Estimates for ideal, clean interfaces

compound  functional  remark  work of separation (WoS) [J/m2]
rhombohedral Al$_{2}$O$_{3}$(0001)/rhombohedral Y$_{6}$WO$_{12}$(10$\bar{1}$1) junction  estimated r2SCAN+rVV10  -  2.27
fcc Pb(100)/orthorhombic W$_{2}$C(101) junction  estimated r2SCAN+rVV10  -  2.44
Pm-3m NiAl(110) on I4/mmm NbPd3(001)  estimated r2SCAN+rVV10  -  4.02
hexagonal Ru(10$\bar{1}$1)/orthorhombic CaAg(001) junction  estimated r2SCAN+rVV10  -  2.81
cubic AuZn(111)/B2 TiRe(100) junction  estimated r2SCAN+rVV10  -  3.54
I4/mmm MoSi2(001) on Pnma YF3(010)  estimated r2SCAN+rVV10  this method failed a lab check: work of separation  0.38
orthorhombic Nb$_{2}$C(100)/cubic KCl(100) junction  estimated r2SCAN+rVV10  this method failed a lab check: work of separation  0.59
fcc Cu(110)/orthorhombic Pd$_{2}$B(101) junction  estimated r2SCAN+rVV10  -  3.11
fcc Ag(100)/orthorhombic Zr$_{3}$AlN(001) junction  estimated r2SCAN+rVV10  -  2.56
monoclinic TaTe$_{2}$(20$\bar{1}$)/tetragonal FeNi(100) junction  estimated r2SCAN+rVV10  -  1.44
hexagonal SrAgP(10$\bar{1}$4)/zinc-blende AlSb(100) junction  estimated r2SCAN+rVV10  -  1.3
orthorhombic PdSi(101)/hexagonal Sc$_{5}$Ge$_{3}$(0001) junction  estimated r2SCAN+rVV10  -  2.87